Machine-learning estimates, not calculations

Within surrogate r²SCAN+rVV10, a Pt5Se4(001)/NaLuS2(10-14) junction (remark: this method failed a lab check: work of separation) is found to have a work of separation W_sep of 0.73 J/m². an In(101)/LaSF(101) junction was studied in surrogate r²SCAN+rVV10 (remark: this method failed a lab check: work of separation), where its work of separation W_sep equals 0.57 J/m². a NiSi2(111)/CuSe2(010) junction was studied in surrogate r²SCAN+rVV10, where its work of separation W_sep equals 1.05 J/m². a ZrRu(110)/NdScO3(100) junction was studied in surrogate r²SCAN+rVV10 (remark: this method failed a lab check: work of separation), where its work of separation W_sep equals 2.33 J/m².